Approximate values from a learned model (not calculations):

ZnTe/In₀.₄₃₇₅Ga₀.₅₆₂₅As heterojunction grown on GaAs(001) / ML-HSE06 + spin-orbit coupling (remark: this method failed a lab check) / valence band step from the second layer to the first layer 0.20 eV
cubic barium indium niobium oxide Ba₂InNbO₆ (space group Fm3̄m) / ML-DFT (r2SCAN) / me* 3.1 mₑ
bilayer CsCd5Cl11 / ML-r2SCAN+rVV10 (remark: this method failed a lab check) / W_sep 0.262 J/m2
Mg2V2O7 (space group P-1), F on O's site / ML-r2SCAN with HSE06 band edges (remark: further charges may be stable) / (+/0) level relative to the valence band maximum 2.69 eV
Ni (111) on BaF₂ (110) (fluorite type) / ML-r2SCAN+rVV10 (remark: this method failed a lab check) / ideal work of separation 0.48 J/m2
a-Ta-Nb-O (cation ratio Ta:Nb = 75:25) / ML-r2SCAN+rVV10 (remark: a learned potential made the glass) / mass per unit volume 6.59 g/cc
amorphous Ge56Ta31Nb13 oxide / ML-r2SCAN+rVV10 (remark: a learned potential made the glass) / Young's modulus E 63 GPa
Pt₃Y on top of Al₂O₃ / ML-DFT (r2SCAN) (remark: a learned potential made the glass) / ideal work of separation with unrelaxed surfaces 1.95 J/m2